Source of all values: a machine-learned model estimating the named method's output, not calculations or measurements. Some random noise has been added.

Estimated r2SCAN meta-GGA predicts the dopant segregation energy (best interface site relative to the semiconductor interior, negative if the interface is preferred) for V on Si (110) with an extra Hf atom between lattice sites at the interface (remark: an idealized interface) to be about -2.90 eV.
Turning to ErS on Si (111) with a single Mn interstitial at the interface (remark: an idealized interface), the estimated r2SCAN meta-GGA segregation energy amounts to -0.97 eV.
Estimated HSE06 hybrid DFT | Si$_\text{O}$–Mo$_\text{i}$ in rutile TiO$_{2}$ (P4$_{2}$/mnm) | binding energy of the complex (neutral defects, energy released on pairing) | 1.1 eV
For the solute segregation energy (energy with the dopant at its preferred interface site less that with it in the semiconductor) of an interface between NiB and Ge (110) containing Ga substituting for Ge (remark: an idealized interface), estimated r2SCAN meta-GGA yields -1.1 eV.
Result for the Ir (111)/O-terminated PtCoO$_{2}$ (0001) (delafossite structure) interface with S at a coverage of 0.71 ML (remark: not checked against measurements), estimated r2SCAN meta-GGA level, relaxed work of separation (impurity left on the energetically preferred surface): about 0.2 J/m².
The predicted relaxed work of separation (impurity left on the energetically preferred surface) for Ir (111) on ZnAl$_{2}$O$_{4}$ (001) (spinel structure) with 3.1 F atoms per square nanometre between them (remark: this method failed a lab check: a work of adhesion's change between two substrates), using estimated r2SCAN+rVV10, is about 1.0 J/m².
For the segregation energy (negative when the best interface site is more stable than a site inside the semiconductor) of N at a site normally held by Si at the buried interface of a-HfO$_{1.22}$N$_{0.52}$-covered SiGe (100) (remark: an idealized interface; a learned potential made the glass), estimated r2SCAN meta-GGA yields -1.9 eV.
Note on the C-on-Si substitution at the Si (100) face beneath a layer of YZn (relaxed from COD 1541248) (remark: an idealized interface): segregation energy (negative when the best interface site is more stable than a site inside the semiconductor) with estimated r2SCAN meta-GGA is -1.3 eV.
